Surrogate-model predictions

| Crystal | Theory | Remark | Work of separation [J/m²] |
|---|---|---|---|
| Pmmn Ag<sub>3</sub>Sn(021) deposited on Pm-3m TiTc(110) | ML-predicted r²SCAN+rVV10 | - | 3 |
| I4/m Zr5Te4(100) on Cmcm AgCuS(010) | ML-predicted r²SCAN+rVV10 | this method failed a lab check: work of separation | 1 |
| I4/mcm Mo5Si3(110) on Fm-3m Al(110) | ML-predicted r²SCAN+rVV10 | - | 3.2 |
| C2/m Hf<sub>2</sub>Te(100) deposited on Pm-3m NdZn(110) | ML-predicted r²SCAN+rVV10 | - | 1.9 |
| Pnma SrSnO<sub>3</sub>(010) deposited on F-43m GaP(100) | ML-predicted r²SCAN+rVV10 | - | 1.5 |
| Fm-3m ErAs(100) on Fm-3m Co2MnSi(110) | ML-predicted r²SCAN+rVV10 | - | 2.1 |
| Pm-3m LiTl(110) on Pnma SrZrO3(010) | ML-predicted r²SCAN+rVV10 | this method failed a lab check: work of separation | 1 |
| P-6m2 NbN(10-10) deposited on I4/mmm TiAl<sub>3</sub>(001) | ML-predicted r²SCAN+rVV10 | - | 3.1 |